Calculated results with some random noise added

approximate HSE06 run on wurtzite GaN (P63mc), C on Ga's site next to P on N's site (remark: C_Ga–P_N(+1) can rearrange into a lower defect; C_Ga–P_N can rearrange into a lower defect; at or just beyond a band edge in HSE06) finished: donor level (+1/0) above E_v = 3.28 eV
approximate HSE06 run on β-SiC, interstitial H (H_i) finished: transition level (+1/−1) above E_v = 1.97 eV
approximate HSE06 run on o-HfO2 (Pca21), vacancy–vacancy defect pair (VO–VO) finished: pairing energy (Fermi level in the middle of the gap, isolated defects minus complex) = 0.02 eV
approximate r2SCAN run on Al2O3 (R-3c), Ar migration by the interstitial mechanism, corundum, charge 0 (remark: The lowest form's or the saddle's largest moves, in the smaller cell and then in HSE06, add up to over 0.8 Å, so HSE06's value is less sure) finished: energy barrier for migration within the (0 0 1) plane = 1.76 eV